Predictions of a model fitted to DFT (not simulated directly):

ML-RPBE gives a WRuPd(0001) slab (R-3m) a ΔE_CO* (RPBE) of -0.8 eV. ML-DFT-r2SCAN predicts that HoScNi (Pnma) has a plasma energy ħω_p of 2.4 eV. ML-r2SCAN+rVV10 with HSE06 band edges predicts that cubic YbHg(110) on cubic ScNiSb(110) (remark: this method failed a lab check) has a Schottky barrier Φ_n of 0.3 eV. ML-DFT-HSE06 predicts that Zr on Ho's site in RbHoZnTe3 (Cmcm) (remark: further charges may be stable; 4f levels left out) has a (0/−) level relative to the valence band maximum of 1.9 eV. ML-r2SCAN+rVV10 with HSE06 band edges gives a film of CuAu(101) on thortveitite-structured Sc2Si2O7(110) a Schottky barrier Φ_n of 2.2 eV. ML-r2SCAN+rVV10 with HSE06 band edges predicts that monolayer antimonene on Fe(110) (remark: this method failed a lab check) has a Schottky barrier Φ_n of 0.8 eV. ML-DFT-r2SCAN gives a neutral B vacancy in V2Ni25Sn2Ge3B6 (P3m1) (B-rich) a formation energy E_f of 1.0 eV. ML-r2SCAN+rVV10 with HSE06 band edges predicts that cubic GaAs(110)/orthorhombic Sr2Nb2O7(010) has a valence band offset of GaAs with respect to Sr2Nb2O7 of 3.8 eV.